Estimates, from a fitted model

For each compound: ML-estimated atomic volume [Å³]; ML-estimated compression modulus [GPa]; ML-estimated formation enthalpy per atom [eV/at.]; ML-estimated Vickers hardness H_V [GPa]; ML-estimated highest Γ-point phonon frequency [wavenumbers]
CrSe<sub>2</sub>: 19.73, 42.8, -0.63, 2.88, 280
Ca<sub>2</sub>B<sub>5</sub>P<sub>5</sub>: 15.16, 81, -0.62, 8.9, 900
ZnH<sub>8</sub>Se<sub>4</sub>I<sub>2</sub>O<sub>2</sub>: 18.20, 13.3, -0.52, 0.89, 2606
Li<sub>4</sub>Bi<sub>3</sub>I<sub>13</sub>O<sub>36</sub>: 15.08, 37.4, -0.70, 2.92, 804
RbAgF<sub>2</sub>: 18.93, 40.0, -2.0, 0.78, 276
Cs<sub>4</sub>Li<sub>2</sub>Y<sub>2</sub>AlF<sub>15</sub>: 16.99, 35.8, -3.7, 1.90, 600
Ni<sub>2</sub>H<sub>12</sub>Ge<sub>5</sub>Br<sub>3</sub>N: 14.75, 17.6, -0.22, 1.35, 2212
Rb3SeO4F: 19.64, 24.9, -1.9, 1.23, 871
V5Hf2O12: 10.85, 173, -2.9, 11.4, 770
H<sub>8</sub>C<sub>9</sub>ONF<sub>2</sub>: 9.88, 11.9, -0.30, 1.60, 3366
Al3Ba5H19: 13.78, 34.9, -0.48, 3.20, 1523
monoclinic ZrH<sub>9</sub>C<sub>3</sub>Te<sub>2</sub>F<sub>5</sub> (space group No. 14): 12.88, 11.4, -1.0, 1.39, 3114
KGeF<sub>3</sub>: 18.10, 17.2, -2.6, 1.20, 554
AlCdO<sub>2</sub>: 12.01, 143, -2.4, 8.0, 713
orthorhombic SrAlCuTe<sub>3</sub> (space group No. 62): 28.7, 36.3, -0.9, 1.97, 275
PbH<sub>5</sub>C<sub>6</sub>SO: 12.31, 15.2, -0.05, 1.59, 3396